# Properties predicted by machine learning for real and hypothetical materials (not first-principles results)

(101) Rb5SiAs3 surface [No. 62] by ML-r2SCAN+rVV10 → estimated gap at face 0.69 eV
(010) FeGa7O12 surface [No. 2] by ML-r2SCAN meta-GGA → estimated gap at face 2.13 eV
LiNbIrIn [F-43m], (210) surface by ML-r2SCAN meta-GGA → estimated gap at face 0.00 eV
K3VOS3 [Cmc21], (100) surface by ML-r2SCAN meta-GGA → estimated gap at face 2.13 eV
SrZn2(AsO4)2 [P-1], (11-1) surface by ML-r2SCAN meta-GGA → estimated gap at face 3.25 eV
(110) NiCaO2 surface [No. 26] by ML-r2SCAN meta-GGA → estimated gap at face 1.41 eV
(130) ZnLu2KS4 surface [No. 36] by ML-r2SCAN meta-GGA → estimated gap at face 0.84 eV
(10-10) Be2CaBr6 surface [No. 162] by ML-r2SCAN meta-GGA → estimated gap at face 5.07 eV
(11-1) Cu2Sr3O5 surface [No. 12] by ML-r2SCAN meta-GGA → estimated gap at face 0.74 eV
LiBeAs [P63mc], (11-20) surface by ML-r2SCAN meta-GGA → estimated gap at face 1.15 eV
(001) SnBeAsP surface [No. 24] by ML-r2SCAN meta-GGA → estimated gap at face 0.56 eV
(100) BiSb7P8O32 surface [No. 8] by ML-r2SCAN meta-GGA → estimated gap at face 3.58 eV
(010) CaBa4Si2N6 surface [No. 70] by ML-r2SCAN meta-GGA → estimated gap at face 0.71 eV
(100) La2Se3 surface [No. 15] by ML-r2SCAN meta-GGA → estimated gap at face 1.48 eV
Sr3As4Te3 [P2/c], (010) surface by ML-r2SCAN+rVV10 → estimated gap at face 0.83 eV
Ga2Se3 [Pnma], (101) surface by ML-r2SCAN+rVV10 → estimated gap at face 1.58 eV
(211) Cr2BeO4 surface [No. 227] by ML-r2SCAN+U → estimated gap at face 1.23 eV
(10-10) Y2O2Se surface [No. 164] by ML-r2SCAN meta-GGA → estimated gap at face 2.43 eV
(101) In4ScLi3S9 surface [No. 58] by ML-r2SCAN+rVV10 → estimated gap at face 1.49 eV
(110) Hf2Ca3O7 surface [No. 36] by ML-r2SCAN meta-GGA → estimated gap at face 4.03 eV
(0001) Cu3TlSe2 surface [No. 164] by ML-r2SCAN+rVV10 → estimated gap at face 0.78 eV
(110) SnO2 surface [No. 12] by ML-r2SCAN meta-GGA → estimated gap at face 1.48 eV
Sr2Pr2O5 [Pnma], (100) surface by ML-r2SCAN meta-GGA (remark: 4f levels left out) → estimated gap at face 2.87 eV
Ca2CrO5 [I-4c2], (001) surface by ML-r2SCAN meta-GGA → estimated gap at face 1.54 eV
(010) Ti2Cr4O9 surface [No. 9] by ML-r2SCAN meta-GGA → estimated gap at face 0.60 eV
(130) Ba4N2S surface [No. 63] by ML-r2SCAN meta-GGA → estimated gap at face 0.63 eV
(010) WSrON2 surface [No. 33] by ML-r2SCAN meta-GGA → estimated gap at face 1.25 eV
(001) C15H16N5O3 surface [No. 2] by ML-r2SCAN+rVV10 → estimated gap at face 2.16 eV
(1110) Ca2HgMg2Se5 surface [No. 119] by ML-r2SCAN+rVV10 → estimated gap at face 1.20 eV
(10-10) Sr5P3F surface [No. 193] by ML-r2SCAN meta-GGA → estimated gap at face 0.63 eV
(101) RaLiAsO4 surface [No. 62] by ML-r2SCAN meta-GGA → estimated gap at face 4.00 eV
(01-12) LaCl3 surface [No. 148] by ML-r2SCAN+rVV10 → estimated gap at face 4.63 eV